Values estimated by a neural network for materials that may not exist (not simulated directly).

Ag3NbS4 (Pmn2_1, #31); ML-r²SCAN; low-frequency dielectric constant 9.6
Au (001) on a rutile-type SnO2 (100) substrate; ML-r2SCAN+rVV10 with HSE06 band edges; Ec − EF at the interface -0.38 eV
a-Al0.5P0.5O1.22N0.52 on 1L-WSe2; ML-r2SCAN with hybrid band edges (remark: a learned potential made the glass; this method failed a lab check); conduction band offset (CBO, the insulator relative to the semiconductor) 1.76 eV
AlCaNaO6Te (P-1, #2), calcium monovacancy; ML-HSE06 (remark: further charges may be stable); (-/0) defect level above the top of the valence band 0.85 eV
a-SiYOxNy (Si:Y = 92:8, O:N = 83:17); ML-r²SCAN (remark: a learned potential made the glass); εs 5.43
Sr2PdO4 (Pnma), (100) surface; ML-r²SCAN; ionization potential 3.51 eV
a-Si0.61Y0.31Sr0.08O1.765; ML-r²SCAN (remark: a learned potential made the glass); predicted bandgap with tail states 4.65 eV
Ba3Sb4 (Fdd2, #43), V_{Ba} migration, path: the easiest; ML-r2SCAN+rVV10 on a learned potential's paths; migration energy ΔEm 0.93 eV
double-layer MnTe2; ML-r2SCAN+rVV10 (remark: this method failed a lab check); work of separation W_sep 0.384 J m⁻²
monolayer α-In2Se3 (tetrahedral In down) on Pb(100); ML-r2SCAN+rVV10; unrelaxed W_sep 0.28 J m⁻²
SiO2/HfO2 (amorphous, oxide dipole layer with Sc/U = 75/25); ML-r²SCAN (remark: a learned potential made the glass; this method failed a lab check; the HfO2 is largely crystalline); Vt shift -0.141 V
amorphous Sr35Si34Al31 oxide; ML-r²SCAN (remark: a learned potential made the glass); formation energy -3.16 eV per atom